Approximate values from a learned model (not first-principles results):

Ta2TiMn3CoO12 [P21, No. 4] was studied in ML-r2SCAN+U (remark: without LO-TO splitting), where its highest zone-center phonon equals 811 cm-1. RbSc3O5 [C2/c, No. 15] was studied in ML-r²SCAN, where its estimated band gap equals 4.30 eV. La2NiRuO6 [R-3] was studied in ML-r2SCAN+U, with HSE06's ε∞, where its static dielectric constant equals 23.8. Within ML-r²SCAN, Ni14ZnAl [I4/mmm, No. 139] is found to have a bulk modulus of 205 GPa.